Machine-learning estimates, not calculations

formula & functional & remark & result \\
\hline
Al-terminated AlB$_2$ (0001) covered by Ag (001) & ML-predicted r²SCAN+rVV10 & this method has passed no lab check, and failed one on pairs that react & separation work 2.19 J/m^2 \\
P$\bar{3}$m1 Ti$_2$O (0001)/Fm$\bar{3}$m Al (110) stack & ML-predicted r²SCAN+rVV10 & - & ideal work of separation (W$_{sep}$) 3.67 J/m^2 \\
I4$_1$/amd YSi$_2$ (001)/Cmcm NbB (111) stack & ML-predicted r²SCAN+rVV10 & - & ideal work of separation (W$_{sep}$) 3.6 J/m^2 \\
P6$_3$/mmc Nb$_2$GaC (0001)/Fm$\bar{3}$m AgBr (110) stack & ML-predicted r²SCAN+rVV10 & this method failed a lab check: work of separation & ideal work of separation (W$_{sep}$) 2.21 J/m^2 \\